Neural-network predictions for possibly hypothetical materials (not calculations):

Within ML-r2SCAN+rVV10, a P$\bar{3}$1m Ta$_{2}$N(0001)/Fd$\bar{3}$m PrMg$_{2}$(111) junction (remark: this method failed a lab check) is found to have a work of separation of 3.1 J/m2.

Within ML-r2SCAN+rVV10, an I4$_{1}$/amd Sn(100)/Im$\bar{3}$m W(100) junction (remark: this method failed a lab check) is found to have a work of separation of 3.7 J/m2.

a Fm$\bar{3}$m HfN(100)/P2$_{1}$2$_{1}$2$_{1}$ BaGeO$_{3}$(001) junction was studied in ML-r2SCAN+rVV10 (remark: this method failed a lab check), where its work of separation equals 1.0 J/m2.

Within ML-r2SCAN+rVV10, a R32 Ni$_{3}$Se$_{2}$(10$\bar{1}$1)/Ia$\bar{3}$ In$_{2}$O$_{3}$(100) junction (remark: this method failed a lab check) is found to have a work of separation of 1.2 J/m2.

Within ML-r2SCAN+rVV10, a Pnma Ca$_{2}$Si(100)/Pca2$_{1}$ HfO$_{2}$(110) junction (remark: this method failed a lab check) is found to have a work of separation of 1.8 J/m2.

Within ML-r2SCAN+rVV10, a Pm$\bar{3}$m YPt$_{3}$(100)/Pnma Ni$_{2}$Si(001) junction (remark: this method failed a lab check) is found to have a work of separation of 4.3 J/m2.

Within ML-r2SCAN+rVV10, a Fm$\bar{3}$m Au(111)/R$\bar{3}$c LaAlO$_{3}$(10$\bar{1}$4) junction (remark: this method failed a lab check) is found to have a work of separation of 0.8 J/m2.

a C2/m NbTe$_{2}$(20$\bar{1}$)/Pnma Ba$_{3}$GeO(010) junction was studied in ML-r2SCAN+rVV10 (remark: this method failed a lab check), where its work of separation equals 0.9 J/m2.

a Pm$\bar{3}$m YMg(100)/I$\bar{4}$2d AgInSe$_{2}$(101) junction was studied in ML-r2SCAN+rVV10 (remark: this method failed a lab check), where its work of separation equals 2.8 J/m2.

F-43m ScPdSb(110) on P42/mnm TiO2(100) was studied in ML-r2SCAN+rVV10 (remark: this method failed a lab check), where its work of separation equals 1.2 J/m2.

a Pbca HfO$_{2}$(011)/Ia$\bar{3}$ Lu$_{2}$O$_{3}$(110) junction was studied in ML-r2SCAN+rVV10 (remark: this method failed a lab check), where its work of separation equals 3.2 J/m2.

Within ML-r2SCAN+rVV10, an I4/mcm Pt$_{3}$Ge(211)/R$\bar{3}$m Bi$_{2}$Se$_{3}$(0001) junction (remark: this method failed a lab check) is found to have a work of separation of 0.9 J/m2.